Formula	Space group	Functional	Remark	Result
Hf (0001) in contact with Si₂N₂O (110)	-	ML-r²SCAN+rVV10 with HSE06 band edges	-	Schottky barrier Φ_n 3.35 eV
W (110) in contact with C54-type TiSi₂ (010)	-	ML-r²SCAN+rVV10	this method failed a lab check	separation work 4.47 J m⁻²
monolayer MoSe2 on PtTe2	-	ML-r²SCAN+rVV10	-	W_ad (unrelaxed) 0.28 J m⁻²
TiNbTaZr	P4mm	ML-r2SCAN	-	bulk modulus K 128 GPa
TiAl(101) on SnO(001) (litharge structure)	-	ML-r²SCAN+rVV10 with HSE06 band edges	-	Schottky barrier Φ_n -0.25 eV
cubic Rb₂O (110)/tetragonal ScVO₄ (100) interface	-	ML-r²SCAN+rVV10	this method failed a lab check	ideal work of separation (W_sep) 1.00 J m⁻²
Gd₃Ti₄Nb₃ZnB₁₃ (102)	P4/mmm	ML-r2SCAN	-	work function φ 3.74 eV
Ba5Pt2Au5	C2/m	ML-r2SCAN	-	plasma frequency 2.68 eV